{"formula": "Rb2TiP2", "sg": "Ibam", "case": "(010) surface", "xc": "ML-r²SCAN+rVV10", "specific surface energy [J m-2]": 0.27}
{"formula": "Hf3TaMo4C8", "sg": "P63/mmc", "case": "(11-24) facet", "xc": "ML-r2SCAN", "specific surface energy [J m-2]": 2.84}
{"formula": "Al3InSb3As", "sg": "Pc", "case": "(210) surface", "xc": "ML-r2SCAN", "specific surface energy [J m-2]": 0.57}
{"formula": "Na2Ta5O10", "sg": "P1", "case": "(010) facet", "xc": "ML-r²SCAN+U+rVV10", "specific surface energy [J m-2]": 1.28}
{"formula": "Ir6Zn2Ge", "sg": "P-1", "case": "(122) facet", "xc": "ML-PBEsol", "specific surface energy [J m-2]": 1.88}
{"formula": "Ca2NiGe3", "sg": "Fmmm", "case": "(110) facet", "xc": "ML-r2SCAN", "specific surface energy [J m-2]": 0.94}
{"formula": "Li4Cu6Cd2As4S13", "sg": "I-42m", "case": "(110) surface", "xc": "ML-r2SCAN", "specific surface energy [J m-2]": 0.42}
{"formula": "MnZn2Ga", "sg": "P4/mmm", "case": "(001) facet", "xc": "ML-r2SCAN", "specific surface energy [J m-2]": 1.29}